Predictions of a model fitted to DFT for real and hypothetical materials (not calculations):

According to ML-r2SCAN, ZrTa3Ga2Mo (P4/mmm) has a Debye temperature of 324 K.
At the ML-r2SCAN shifted to the HSE06 gap level, KLiYTaO5 (P4/nmm) shows an efficiency of an ideal solar cell 0.5 μm thick by direct absorption of 0.0 %.
At the ML-r2SCAN shifted to the HSE06 gap level, GaHSeS (Pna2_1) shows an onset of direct absorption at 1 per μm of 3.50 eV.
At the ML-r2SCAN+U level, W3F10 (Cmmm) shows a net moment of 0.000 μB/atom.
According to ML-r2SCAN, CaPtGa4 (Pmma) has a permittivity at 633 nm (ε1) of 2.5.
According to ML-r2SCAN, Ba2UVS6 (P-3m1) has an absorption of a small sphere in water (700 to 1350 nm) of 3.90 μm²/μm³.
At the ML-r2SCAN level, Ti2TaNbC4 (R-3m) shows a universal anisotropy index of 0.035.
According to ML-r2SCAN+U, Fr2TlCo3Sb4F22 (P-1) (temp. 300 K) has a four phonon percent of heat carrying phonons scattering of 20.8.